Crystal	Symmetry	Theory	Refractive index n
aragonite-type PrBO$_3$	-	ML-HSE06 hybrid DFT	1.8
Ca$_4$Te$_3$Se	P2/c	ML-HSE06 hybrid DFT	2.4